Machine-learning estimates, not calculations

Q: What does ML-estimated HSE06 give for Se on N's site next to interstitial Fe in wurtzite AlN?
A: The neutral binding energy is 0.47 eV.

Q: What does ML-predicted HSE06 give for a complex of a beryllium atom occupying a zinc site and indium on the zinc site in zinc-blende ZnS?
A: The pair binding energy (Be_Zn(0) + In_Zn(0) → Be_Zn–In_Zn(0)) is 0.17 eV.

Q: What does ML-predicted HSE06 give for a nearest-neighbor pair of a hydrogen atom at an interstitial site and a Se_Si substitution in silicon?
A: The fixed-charge binding energy (q = 0) is 1.42 eV.

Task: estimate the ML-predicted DFT-HSE06 result for substitutional Y on the Ga site adjacent to vanadium in an interstitial position in hexagonal gallium nitride.
Answer: binding energy (positive if they attract) (between neutral defects) 0.39 eV

Task: estimate the estimated HSE06 result for a complex of Lu on the C sublattice and one B atom in place of a host C atom at nearest-neighbour separation in 4H-SiC.
Answer: binding energy (positive if they attract) (B_C(-1) + Lu_C(+2) → B_C–Lu_C(+1)) 1.43 eV

Task: estimate the estimated HSE06 result for a complex of Al at a Ga site and a C atom occupying a Ga site in β-Ga2O3.
Answer: binding energy of the complex formed via Al_Ga(0) + C_Ga(+2) → Al_Ga–C_Ga(+2) 0.06 eV

Q: What does ML-predicted HSE06 give for a nearest-neighbor pair of substitutional Ti on the Zr sublattice and As at a Hf site in HfZrO4 (space group Pc) (an ordered alloy)?
A: The reaction energy gain for As_Hf(-3) + Ti_Zr(-1) → As_Hf–Ti_Zr(-4) is -0.06 eV.

Task: estimate the estimated HSE06 result for substitutional La on the Zr site immediately neighbouring the Be interstitial in zircon, ZrSiO4.
Answer: binding energy (attraction positive) for La_Zr(-1) + Be_i(+2) → La_Zr–Be_i(+1) 0.95 eV

Q: What does ML-HSE06 give for interstitial Cu next to interstitial Na in alpha-quartz SiO2?
A: The binding energy for all-neutral constituents is 3.96 eV.

Q: What does ML-estimated HSE06 give for Br on O's site next to interstitial F in monoclinic HfO2 (space group P21/c)?
A: The binding energy at E_F = the host's own trapped hole's level is 0.5 eV.

Task: estimate the surrogate HSE06 result for the Ta_Si-H_i complex in sinoite (Si2N2O).
Answer: binding energy of the pair in charge state -2 0.27 eV

Q: What does ML-predicted HSE06 give for a complex of a Na_Zr substitution and a W_Zr substitution in monoclinic ZrO2 (space group P21/c)?
A: The stabilization energy of the pair in Na_Zr(-3) + W_Zr(0) → Na_Zr–W_Zr(-3) is 0.17 eV.

Q: What does ML-estimated HSE06 give for a V_N vacancy paired with a vacancy on the Si site in β-Si3N4?
A: The binding energy, neutral complex from neutral partners is 5.27 eV.

Task: estimate the estimated HSE06 result for Ag on C's site next to interstitial Fe in C (space group Fd-3m).
Answer: pair binding energy (Ag_C(-2) + Fe_i(+1) → Ag_C–Fe_i(-1)) 4.83 eV

Q: What does ML-HSE06 give for a sulfur atom occupying a germanium site beside substitutional gallium on the silicon sublattice in SiGe, ordered as zinc blende (the real alloy is random)?
A: The fixed-charge binding energy (q = +1) is 1.19 eV.

Task: estimate the estimated HSE06 result for the Mg_Sn substitutional defect and one F atom in place of a host O atom on neighbouring sites in rutile SnO2.
Answer: binding energy, neutral complex from neutral partners 3.07 eV